Chapter 3 focuses on Ba3InBiTeO9, with an ML-estimated band gap of 2.45 eV.
The ML-estimated Young modulus of Hf5Ge4 has a value of 200 GPa.
Cs2W2S3O16 (RT): ML-estimated band gap energy = 3.8 eV
Slide 4: SrZrF6 at a glance
ML-estimated energy of formation: -4.10 eV atom⁻¹
entry: GdNiAu | ML-estimated thermal conductivity | 19 W m⁻¹ K⁻¹
Thanks — so BaHgPSe4 has an ML-estimated band gap of 2.70 eV, right?
cubic Ti2C2.231Ni0.7 (I-43d, No. 220)'s ML-estimated Knoop hardness is 18 GPa.
The ML-estimated Debye temperature shown by monoclinic Mg2Ag3SbO6 (C2/m, No. 12) is 344 K.
> what's the room-temperature ML-estimated lattice constant a of cubic CaInAu3 (Pa-3, No. 205)?
0.92 nm
The ML-estimated formation enthalpy of Li3SnF7 takes the value -3.0 eV per atom.
Sc6Pd7Al16's room-temperature ML-estimated enthalpy of formation is -0.81 eV per atom.
Table 1. Selected properties of SrMg5. ML-estimated indentation hardness: 2.02 GPa